Estimated by a model fitted to DFT

* m-HfO2, substitutional Sn on the Hf site as a nearest neighbour of the Cr_i defect: ML-HSE06 (remark: shallow levels aren't counted) transition level above valence band (+2/+1) 2.8 eV